Estimated by a model fitted to DFT

Within surrogate r²SCAN+rVV10, red lead (100) [Pbam] covered by tantalum phosphide (101) [I41md] (remark: this method failed a lab check: work of separation) is found to have a work of separation of 2.6 J m-2.